Learned estimates of DFT results (not simulated directly):

crystal, space group, method, remark, result
crystalline RuW on amorphous Al2O3, -, ML-r2SCAN, a learned potential made the glass; this method failed a lab check, effective work function of the metal on the dielectric 4.5 eV
RhPd₁₅Al₄, P4/m, ML-r2SCAN, -, estimated energy band gap 0.0 eV
V₃Rh/InAlP₂(001) stack, -, ML-r²SCAN with HSE06 band edges, this method failed a lab check, Schottky barrier height for electrons 1.1 eV
Ca₄HfSn₃Si₄O₂₀, P-1, ML-PBE0, -, ε∞ 3.1
BaNbVO₆, P3, ML-HSE06, -, ε∞ 4.0
GeIn4S4, I-4, ML-r2SCAN, -, high-frequency dielectric constant ε∞ (r2SCAN) 7.8
Ba₉Ca₁₇ZnO₂₇(10-14) slab, R3m, ML-r2SCAN, -, E_surf 0.7 J/m2
Cs₃YInCu₂I₉, P2₁/c, ML-r²SCAN+rVV10, -, effective mass of a hole (m*h) 2.4 m0
Pa-3 PdSb2(100) on P213 RuSi(110), -, ML-r²SCAN+rVV10, this method failed a lab check, separation work 2.1 J/m2
Fr₂SnBi₂I₆Br₆, Fm-3m, ML-r²SCAN and r²SCAN+rVV10, -, static dielectric constant 10
"amorphous Si–La–Ge–B–O (20 at.% Si, 6.7 at.% La, 4.2 at.% Ge, 4.2 at.% B and 64.9 at.% O)", -, ML-r²SCAN+rVV10, a learned potential made the glass, energy of formation -2.9 eV per atom
cubic MgAl₂O₄(100) grown on ferroelectric orthorhombic HfO₂(100), -, ML-r²SCAN+rVV10 with HSE06 band edges, -, ΔEv (MgAl₂O₄ relative to HfO₂) -0.5 eV